Predictions of a model fitted to DFT for real and hypothetical materials (not first-principles results)

We ran ML-r2SCAN with HSE06 band edges on Fe on La's site in LaBi2O4Br in P4/mmm (remark: further charges may be stable) and found that its E(-1/0) - E_VBM is 2.01 eV.
We ran ML-r2SCAN+rVV10 on Tl2TaSeCl5 in I4mm and found that its electron effective mass m* is 1.26 m₀.
We ran ML-r2SCAN on AuLa on a-SiO2 (remark: a learned potential made the glass) and found that its unrelaxed interfacial separation energy per unit area is 2.01 J/m².
We ran ML-r2SCAN on FeCr2Se4 in C2/m and found that its unscreened plasma frequency is 0.76 eV.
When Cd on S's site in Cd3BeS4 in I-42m is calculated with ML-HSE06 (remark: further charges may be stable), the E(-1/0) - E_VBM is 2.79 eV.
When a neutral W vacancy in LaWGa in Pnma (W-rich) is calculated with ML-r2SCAN, the defect formation energy is 1.13 eV.
We ran ML-HSE06 on NiCo5Se8 in F-43m and found that its estimated band-gap energy is 0.00 eV.
When a neutral O vacancy in Cd2Ge3O8 in C2/m (O-rich) is calculated with ML-HSE06, the defect formation energy is 4.23 eV.
We ran ML-r2SCAN on LaBi2O4I in P4/mmm and found that its electron effective mass m* is 0.243 m₀.
We ran ML-r2SCAN on amorphous 72.6MgO·22.9Al2O3·4.5Sc2O3 (remark: a learned potential made the glass) and found that its estimated band gap (tail states included) is 3.66 eV.
When Li7VO6 in Pna21 is calculated with ML-HSE06, the estimated band-gap energy is 4.71 eV.
When a P vacancy in BeSnP2 in I-42d is calculated with ML-HSE06 (remark: further charges may be stable), the E(-1/0) - E_VBM is 1.13 eV.
When a neutral W vacancy in Ti2NbVW2Zn in I4mm (W-rich) is calculated with ML-r2SCAN, the defect formation energy is 2.61 eV.
When the SrICl (1 0 0) surface in C2/m is calculated with ML-r2SCAN, the IP is 7.09 eV.
When LaNi5Sb in P4/mmm is calculated with ML-r2SCAN, the unscreened plasma frequency is 2.81 eV.
When an O dopant on a F site in C10H12F8 in P21/c is calculated with ML-r2SCAN with HSE06 band edges (remark: further charges may be stable), the E(-1/0) - E_VBM is 3.19 eV.
When bilayer CoAs2Cl is calculated with ML-r2SCAN+rVV10 (remark: this method failed a lab check), the work of separation W_sep is 0.371 J/m².
We ran ML-r2SCAN on the Y2Ni2Sn (0 0 1) surface in Immm and found that its surface energy is 1.24 J/m².
We ran ML-r2SCAN on the ordered Zr0.75Ti0.25O2 (1 1 1) surface in P-43m and found that its surface energy is 1.23 J/m².
When ScMoC2 in P63/mmc is calculated with ML-r2SCAN, the modulus of rigidity is 128 GPa.
When single-layer WSSe (Se side down) on a RuAl(110) electrode is calculated with ML-r2SCAN+rVV10, the unrelaxed separation energy per unit area is 1.12 J/m².
We ran ML-PBE0 on HgBrF5 in P-1 (remark: without LO-TO splitting) and found that its highest Γ-point phonon frequency is 606 cm^-1.
When a-Ga20Te63S17 is calculated with ML-r2SCAN+rVV10 (remark: a learned potential made the glass), the ρ is 5.13 g/cm^3.
We ran ML-r2SCAN on Pd5InSi in P4/mmm and found that its ρ(300 K) is 7.9 μΩ cm.